Machine-learning estimates, not calculations

According to ML-r2SCAN+rVV10, body-centered cubic Li (110)/tetragonal Mn$_3$Ga (001) has a work per unit area to separate the interface into two free surfaces of 1.95 J/m^2.

At the ML-r2SCAN+rVV10 level, Pm-3m MgAu(100) on I4/m Nb5Se4(110) shows a work per unit area to separate the interface into two free surfaces of 1.38 J/m^2.

At the ML-r2SCAN+rVV10 level, cubic HfO$_2$ (111)/orthorhombic TlF (001) shows a work per unit area to separate the interface into two free surfaces of 0.4 J/m^2.

At the ML-r2SCAN+rVV10 level, tetragonal BaTiO$_3$ (110)/tetragonal Si$_3$Ge (112) [diamond structure (110)] shows a work per unit area to separate the interface into two free surfaces of 1.97 J/m^2.

At the ML-r2SCAN+rVV10 level, R-3m Y2C(10-14) on Immm K2PtS2(001) (remark: this method failed a lab check: work of separation) shows a work per unit area to separate the interface into two free surfaces of 0.81 J/m^2.

At the ML-r2SCAN+rVV10 level, monoclinic TiO (001)/trigonal CaMg$_2$Bi$_2$ (0001) (remark: this method failed a lab check: work of separation) shows a work per unit area to separate the interface into two free surfaces of 1.2 J/m^2.

At the ML-r2SCAN+rVV10 level, the CrB-type NbB (010)/Mg (0001) interface (remark: this method has passed no lab check, and failed one on pairs that react) shows a reversible work per unit area to separate the interface into two free surfaces of 2.61 J/m^2.

According to ML-r2SCAN+rVV10, hexagonal Zr$_5$Al$_3$C (0001)/hexagonal Cr$_2$AlC (0001) has a work per unit area to separate the interface into two free surfaces of 4.37 J/m^2.

According to ML-r2SCAN+rVV10, tetragonal TiGa$_3$ (112)/monoclinic Ni$_3$Sn$_4$ (100) has a work per unit area to separate the interface into two free surfaces of 2.73 J/m^2.

At the ML-r2SCAN+rVV10 level, Fm-3m Rh(100) on Pm-3m Ba3SnO(111) shows a work per unit area to separate the interface into two free surfaces of 2.85 J/m^2.

At the ML-r2SCAN+rVV10 level, the In$_2$O$_3$ (0001) (corundum type)/Ta (110) interface (remark: this method failed a lab check: a work of adhesion's change between two substrates) shows a reversible work per unit area to separate the interface into two free surfaces of 3.63 J/m^2.

At the ML-r2SCAN+rVV10 level, TaN (10$\bar{1}$0) (P$\bar{6}$2m)/tetragonal Ta$_2$Si (112) shows a work per unit area to separate the interface into two free surfaces of 5.47 J/m^2.

At the ML-r2SCAN+rVV10 level, hexagonal Mg (0001)/tetragonal ZnGa$_2$Se$_4$ (100) (remark: this method failed a lab check: work of separation) shows a work per unit area to separate the interface into two free surfaces of 0.68 J/m^2.

At the ML-r2SCAN+rVV10 level, P63/mmc TiSe(10-10) on Pnma BiF3(010) (remark: this method failed a lab check: work of separation) shows a work per unit area to separate the interface into two free surfaces of 0.9 J/m^2.

At the ML-r2SCAN+rVV10 level, orthorhombic Ba$_2$ZnAs$_2$ (010)/cubic Li$_2$AgSb (110) shows a work per unit area to separate the interface into two free surfaces of 0.65 J/m^2.

At the ML-r2SCAN+rVV10 level, the C (001) (diamond type)/CuAu (101) interface (remark: this method failed its lab check) shows a reversible work per unit area to separate the interface into two free surfaces of 2.36 J/m^2.

At the ML-r2SCAN+rVV10 level, cubic ZrB$_{12}$ (111)/hexagonal Tm (0001) shows a work per unit area to separate the interface into two free surfaces of 4.84 J/m^2.

According to ML-r2SCAN+rVV10, tetragonal TiAlN$_2$ (110) [rock salt (100)]/cubic TiPtGe (100) (remark: this method failed a lab check: work of separation) has a work per unit area to separate the interface into two free surfaces of 1.86 J/m^2.

At the ML-r2SCAN+rVV10 level, ζ-Fe2N-type V$_2$C (010)/rhombohedral YOF (0001) (remark: this method failed a lab check: work of separation) shows a work per unit area to separate the interface into two free surfaces of 1.24 J/m^2.

At the ML-r2SCAN+rVV10 level, hexagonal WN (0001)/cubic AgBr (110) (remark: this method failed a lab check: work of separation) shows a work per unit area to separate the interface into two free surfaces of 1.65 J/m^2.

At the ML-r2SCAN+rVV10 level, orthorhombic YGe (111)/hexagonal WN (0001) shows a work per unit area to separate the interface into two free surfaces of 3.78 J/m^2.

According to ML-r2SCAN+rVV10, Immm V3B4(110) on C2/m BiS2(10-1) (remark: this method failed a lab check: work of separation) has a work per unit area to separate the interface into two free surfaces of 2.25 J/m^2.

According to ML-r2SCAN+rVV10, P63/mmc AuSn(10-11) on Pm-3m LuPd(100) has a work per unit area to separate the interface into two free surfaces of 3.07 J/m^2.

At the ML-r2SCAN+rVV10 level, rutile-type IrO$_2$ (101)/MgCu2-type ZrW$_2$ (111) shows a work per unit area to separate the interface into two free surfaces of 5.97 J/m^2.

At the ML-r2SCAN+rVV10 level, orthorhombic NbB (010)/rhombohedral MgPdF$_6$ (01$\bar{1}$2) (remark: this method failed a lab check: work of separation) shows a work per unit area to separate the interface into two free surfaces of 5.44 J/m^2.

According to ML-r2SCAN+rVV10, cubic ZnSe (110)/cubic Rb$_2$PbCl$_6$ (110) has a work per unit area to separate the interface into two free surfaces of 0.2 J/m^2.

At the ML-r2SCAN+rVV10 level, monoclinic MoO$_2$ (100)/orthorhombic AlGaN$_2$ (100) [wurtzite (11-20)] (remark: this method failed a lab check: work of separation) shows a work per unit area to separate the interface into two free surfaces of 3.17 J/m^2.

According to ML-r2SCAN+rVV10, tetragonal HfH$_2$ (101)/B2 LiTl (100) has a work per unit area to separate the interface into two free surfaces of 1.35 J/m^2.

At the ML-r2SCAN+rVV10 level, Fm-3m Co(100) on Pm-3m SrTiO3(110) (remark: this method failed a lab check: work of separation) shows a work per unit area to separate the interface into two free surfaces of 1.3 J/m^2.

According to ML-r2SCAN+rVV10, orthorhombic BaCO$_3$ (001)/cubic GaSb (110) has a work per unit area to separate the interface into two free surfaces of 0.36 J/m^2.

At the ML-r2SCAN+rVV10 level, Yb(100) (Fm-3m) on a LaCrO3(001) (Pnma) substrate (remark: this method failed a lab check: work of separation) shows a work per unit area to separate the interface into two free surfaces of 1.97 J/m^2.

At the ML-r2SCAN+rVV10 level, cubic Mg$_2$Si (110)/monoclinic Cu$_2$SiSe$_3$ (010) shows a work per unit area to separate the interface into two free surfaces of 1.06 J/m^2.